Estimates from a network trained on simulations

Y3Ga3PdCuAu (P-6) | ML-r²SCAN | reflectance (550 nm) 54 %
ZrHfCS (P-6m2, #187) | ML-r²SCAN | reflectance (550 nm) 46 %
RuAu<sub>3</sub>P<sub>3</sub> (Pmn2<sub>1</sub>, #31) | ML-r²SCAN | reflectance (550 nm) 50 %
HfTiNi (P4/nmm, #129) | ML-r²SCAN | reflectance (550 nm) 55 %